Estimates, from a fitted model

For each compound: ML-estimated Debye characteristic temperature [K]; ML-estimated elastic modulus [GPa]; ML-estimated room-temperature thermal conductivity [W/(m K)]; ML-estimated mean atomic volume [Å³ per atom]
GdCu0.35In1.65 = 229, 92, 13.7, 24
LuCdTe4 = 174, 47.9, 0.80, 31
CuSb10 = 187, 54, 10.1, 28
TbRhSb = 248, 126, 8.8, 21
NbPd2Si = 230, 147, 9.7, 14.8
CaIr2As2 = 216, 93, 6.7, 18.9
InAg2 = 200, 66, 97, 18.5
Pb0.99Sn0.01Se0.9Te0.1 = 172, 66, 1.18, 29
Ba2Sn2Bi = 159, 46.9, 4.17, 37
Mo0.94S0.06O2 [P42/mnm, tetragonal] = 570, 233, 12.0, 11.3
BaCu2P2 = 307, 95, 14.7, 19.1
In15Ir2S15 = 240, 67, 1.52, 24
NdSnH = 297, 105, 3.36, 20
Hf2Ge3Pd = 323, 181, 8.4, 17.3
Yb2As3Au4 = 158, 69, 10.2, 20
Si2PdPt [P63/mmc, hexagonal] = 338, 187, 26.2, 14.8
SmSn4Cd2 = 197, 65, 12.0, 26
TaPtCa = 220, 116, 17.6, 21
TaCoSi = 477, 347, 9.1, 13.3
Bi2Hf = 189, 93, 11.3, 27
NdV2 = 188, 49.9, 7.9, 19.7
MgInRu = 282, 123, 12.4, 18.0
Mo0.25W0.75N0.98 = 493, 417, 28.0, 10.2
NbAs3 = 405, 197, 7.4, 18.3
Sb0.01Bi0.99I = 101, 18.8, 0.64, 40
Sb0.97PtSn1.03 = 257, 140, 4.46, 22
YGa2Ru3 = 329, 192, 15.4, 16.5
MnI = 151, 28.6, 1.72, 29
Zr2.2Co2In0.8 = 321, 152, 8.6, 17.2
CaV2FeO7 = 435, 99, 3.22, 13.2
CoNiZnSi = 443, 201, 30.0, 11.4
YNi4.15Ga0.85 = 381, 171, 22.0, 14.1